Learned estimates of DFT results for real and hypothetical materials:

When amorphous Hf31.2La1.3Si1O66.4 is calculated with ML-r2SCAN+rVV10 (remark: a learned potential made the glass), the modulus of elasticity is 144 GPa.
When amorphous GeAsSe (atomic ratio Ge:As:Se = 34:5:61) is calculated with ML-r2SCAN+rVV10 (remark: a learned potential made the glass), the modulus of elasticity is 19.0 GPa.
When amorphous Ge16.9Zr10.7Ta4.9O67.5 is calculated with ML-r2SCAN+rVV10 (remark: a learned potential made the glass), the modulus of elasticity is 80 GPa.
We ran ML-r2SCAN on amorphous Zr64Mg36 (remark: a learned potential made the glass; the modulus is about 15% above a fully relaxed glass's) and found that its modulus of elasticity is 61 GPa.
When amorphous Ta60Mg28Zr8Nb4 oxide is calculated with ML-r2SCAN+rVV10 (remark: a learned potential made the glass), the modulus of elasticity is 104 GPa.
We ran ML-r2SCAN+rVV10 on amorphous Ca35.8Ti6.4B3.7O54.1 (remark: a learned potential made the glass) and found that its modulus of elasticity is 73 GPa.
When amorphous Hf–La–Zr–O–N (20.5 at.% Hf, 16 at.% La, 4.5 at.% Zr, 29.5 at.% O and 29.5 at.% N) is calculated with ML-r2SCAN+rVV10 (remark: a learned potential made the glass), the modulus of elasticity is 110 GPa.
We ran ML-r2SCAN+rVV10 on amorphous Hf19.2Ga17O63.8 (remark: a learned potential made the glass) and found that its modulus of elasticity is 131 GPa.
When amorphous Hf82Mg18 oxide is calculated with ML-r2SCAN+rVV10 (remark: a learned potential made the glass), the modulus of elasticity is 149 GPa.
We ran ML-r2SCAN+rVV10 on amorphous Sn47As24Ga16P13 oxide (remark: a learned potential made the glass) and found that its modulus of elasticity is 87 GPa.
We ran ML-r2SCAN+rVV10 on amorphous Nb73Si20Zr7 oxide (remark: a learned potential made the glass) and found that its modulus of elasticity is 65 GPa.
When amorphous SiB2.55N1.45 (mass density 2.970 g cm⁻³) is calculated with ML-r2SCAN+rVV10 (remark: a learned potential made the glass), the modulus of elasticity is 331 GPa.
When amorphous Hf63Si15Ta14Al8 oxide is calculated with ML-r2SCAN+rVV10 (remark: a learned potential made the glass), the modulus of elasticity is 125 GPa.
When TaGeSiAs glass (atomic ratio Ta:Ge:Si:As = 71:17:5:7) is calculated with ML-r2SCAN+rVV10 (remark: a learned potential made the glass), the modulus of elasticity is 167 GPa.
We ran ML-r2SCAN+rVV10 on amorphous Al71Si25Hf4 oxide (remark: a learned potential made the glass) and found that its modulus of elasticity is 129 GPa.
We ran ML-r2SCAN+rVV10 on amorphous ZnSbTe (atomic ratio Zn:Sb:Te = 33:23:44) (remark: a learned potential made the glass) and found that its modulus of elasticity is 32.5 GPa.